Surrogate-model predictions

hcp titanium, K–vacancy pair moving on the Ti sublattice / ML-r²SCAN / migration barrier 1.22 eV
diamond-cubic germanium, Ca–vacancy pair moving on the Ge sublattice, +2 charge state / ML-estimated r²SCAN / migration barrier 1.75 eV
orthorhombic yttrium fluoride, Au$_{i}$ diffusion, +2 charge state / ML-r²SCAN / migration barrier 1.69 eV
polar orthorhombic hafnium oxide, In–vacancy pair moving on the Hf sublattice, -5 charge state / ML-predicted r²SCAN / migration barrier 2.42 eV
3C-silicon carbide, Co$_{i}$ diffusion, neutral / ML-predicted r²SCAN / migration barrier 1.84 eV
zincblende indium phosphide, Zr$_{i}$ diffusion, +2 charge state / ML-estimated r²SCAN / migration barrier 1.46 eV
β-gallium oxide, Mo$_{i}$ diffusion, neutral / ML-predicted r²SCAN / migration barrier 1.06 eV
In2O3 [Ia-3], Ni migration by the interstitial mechanism, bixbyite, charge +3 / ML-HSE06 / migration barrier 1.15 eV
fluorite-type calcium fluoride, Zr$_{i}$ diffusion, +2 charge state / surrogate r²SCAN / migration barrier 2.43 eV
fcc aluminum, Na–vacancy pair moving on the Al sublattice / ML-r²SCAN / migration barrier 1.15 eV
cuprite cuprous oxide, Ag$_{i}$ diffusion, +2 charge state / estimated r²SCAN / migration barrier 0.44 eV
wurtzite aluminum nitride, P$_{i}$ diffusion, +1 charge state / ML-predicted HSE06 / migration barrier 1.39 eV